Neural-network predictions for known or invented materials:

Task: estimate the ML-r2SCAN meta-GGA result for paired Ir-on-Cu and Cu-on-Ir antisites in Cu2IrMg4 (R-3m) (charge: 0).
Answer: total energy change on exchanging the positions of two nearby atoms 0.25 eV

Task: estimate the ML-r2SCAN meta-GGA result for the (11-20) face of Mg2TeS (R3m).
Answer: surface energy 0.41 J/m2

Q: What does ML-r²SCANh give for CaSn3S4 (R3) (remark: without LO-TO splitting)?
A: The highest Γ-point phonon frequency is 285 cm-1.

Task: estimate the ML-r2SCAN meta-GGA result for chlorine in silver at 800 K.
Answer: free energy of grain boundary segregation -0.47 eV

Q: What does an ML model of a learned potential give for amorphous Si64Ti25V11 oxynitride with 14% N?
A: The density (d) is 2.82 g/cm3.

Task: estimate the ML-r2SCAN meta-GGA result for InZr2(AsO4)3 (R-3c).
Answer: electron band mass 2.46 m_e

Task: estimate the ML-r2SCAN meta-GGA result for the Sm/AlN (0001) interface.
Answer: interface energy 0.49 J/m2

Q: What does ML-DD-RSH-CAM give for F vacancy in KBa2LaF8 (I-4m2) (remark: further charges may be stable)?
A: The (−1/0) CTL above the VBM is 9.34 eV.

Q: What does ML-r²SCAN+rVV10 give for (Ta2O5)0.8(Al2O3)0.2 glass (remark: a learned potential made the glass)?
A: The formation energy per atom (E_form) is -3.05 eV/atom.

Q: What does ML-r2SCAN meta-GGA give for As17Te21Se62 glass (remark: a learned potential made the glass)?
A: The static k value is 15.5.

Task: estimate the ML-r²SCAN+U result for NiFeZnTi5As2O19 (P21/c) (remark: without LO-TO splitting).
Answer: highest Γ-point phonon frequency 823 cm-1

Task: estimate the ML-r²SCAN with HSE06 band edges result for the Au5Sn/3C-SiC (001) interface (remark: this method failed a lab check).
Answer: electron injection barrier 0.33 eV

Q: What does ML-r2SCAN meta-GGA give for the (100) face of CuY3O (P4/mbm)?
A: The surface energy is 1.18 J/m2.

Task: estimate the ML-r2SCAN meta-GGA result for the (111) face of MgCu4Sn-type Ni4MgNd.
Answer: surface energy 1.64 J/m2

Task: estimate the ML-r²SCAN+rVV10 with HSE06 band edges result for the Ba (110)–rock salt-structured SrO (001) interface.
Answer: electron injection barrier 0.82 eV

Q: What does ML-r²SCAN+rVV10 with HSE06 band edges give for the Bi (0001)–spinel-structured MgGa2O4 (001) interface?
A: The electron injection barrier is 1.64 eV.